GaAs₀.₃₁₂₅Sb₀.₆₈₇₅/In₀.₇₅Ga₀.₂₅As, strained to InP (001) | ML-HSE06 + spin-orbit coupling (remark: this method failed a lab check) | conduction band offset E_c(In₀.₇₅Ga₀.₂₅As) − E_c(GaAs₀.₃₁₂₅Sb₀.₆₈₇₅): -0.69 eV
Cu₅SiSc₂ (space group I4/mcm, #140) | ML-DFT (r2SCAN) (remark: without LO-TO splitting) | top zone-centre optical mode: 337 cm^-1
Y₂Cu₃Ga(001) surface (space group Fmmm, #69) | ML-DFT (r2SCAN) | work function Φ: 3.17 eV
Li₃Ta₃TeO₁₂ (space group R3, #146) | ML-DFT (r2SCAN) | shear modulus of elasticity: 102 GPa